Learned estimates of DFT results

When BaSc2Te4 (space group No. 62) is calculated with ML-r2SCAN meta-GGA, the formation energy is -1.67 eV/atom. We ran ML-HSE06 hybrid DFT on Ba3YTe4Pb6S3 (space group No. 156) and found that its formation energy is -1.18 eV/atom. We ran ML-r2SCAN meta-GGA on Y10Bi2AuSe9 (space group I222) and found that its formation energy is -1.83 eV/atom. When Be4As2Se (space group P42/nmc) is calculated with ML-r2SCAN+rVV10, the formation energy is -0.33 eV/atom.